Estimates for ideal, clean interfaces

Task: estimate the surrogate r²SCAN+rVV10 result for a ScAs(100)/SrNiF6(11-20) stack (remark: this method failed a lab check: work of separation).
Answer: ideal work of separation (W_sep) 2.61 J/m^2

Q: What does surrogate r²SCAN+rVV10 give for a Ta5Si3(211)/bcc W(110) stack?
A: The ideal work of separation (W_sep) is 5.15 J/m^2.

Task: estimate the surrogate r²SCAN+rVV10 result for an Y2C(0001)/Cu2SnTe3(101) stack.
Answer: ideal work of separation (W_sep) 1.97 J/m^2

Q: What does surrogate r²SCAN+rVV10 give for a ZrB2(10-11)/Co2MnSi(110) stack?
A: The ideal work of separation (W_sep) is 3.7 J/m^2.

Task: estimate the surrogate r²SCAN+rVV10 result for a HoTe(100)/HfN(100) stack.
Answer: ideal work of separation (W_sep) 1.26 J/m^2

Q: What does surrogate r²SCAN+rVV10 give for a Pd(111)/AlGaAs2(100) [zincblende (110)] stack (remark: this method failed a lab check: work of separation)?
A: The ideal work of separation (W_sep) is 2.5 J/m^2.

Task: estimate the surrogate r²SCAN+rVV10 result for a BaAg5(11-21)/LiPb(11-20) stack.
Answer: ideal work of separation (W_sep) 1.11 J/m^2

Q: What does surrogate r²SCAN+rVV10 give for a ScAl3(100)/SrSnO3(010) stack (remark: this method failed a lab check: work of separation)?
A: The ideal work of separation (W_sep) is 2.82 J/m^2.

Task: estimate the surrogate r²SCAN+rVV10 result for a Pd7Se4(010)/Pd7Se2(001) stack.
Answer: ideal work of separation (W_sep) 2.22 J/m^2

Q: What does surrogate r²SCAN+rVV10 give for a Re(10-11)/TiSi2(010) [Fddd] stack?
A: The ideal work of separation (W_sep) is 4.74 J/m^2.

Q: What does surrogate r²SCAN+rVV10 give for a ScB2(11-20)/ThN(110) stack?
A: The ideal work of separation (W_sep) is 2.28 J/m^2.

Q: What does surrogate r²SCAN+rVV10 give for an Ag2O(100)/AgYTe2(100) stack?
A: The ideal work of separation (W_sep) is 1.93 J/m^2.

Task: estimate the surrogate r²SCAN+rVV10 result for the W2C(101) (ζ-Fe2N type)/Ta(110) interface (remark: this method has passed no lab check, and failed one on pairs that react).
Answer: separation work 5.06 J/m^2

Task: estimate the surrogate r²SCAN+rVV10 result for a TiSi2(010) [Cmcm]/Nb3Sn(110) stack.
Answer: ideal work of separation (W_sep) 4.93 J/m^2

Task: estimate the surrogate r²SCAN+rVV10 result for a Co2Si(100)/BaPd(010) stack.
Answer: ideal work of separation (W_sep) 1.92 J/m^2

Task: estimate the surrogate r²SCAN+rVV10 result for Pm-3m Po(100) on I4/mmm Pt2Si(101).
Answer: ideal work of separation (W_sep) 1.42 J/m^2